Machine-learning estimates for real and hypothetical materials.

Compound	Method	Interface energy [J/m²]
HfSn on top of ZnO(0001)	ML-r²SCAN	-3.2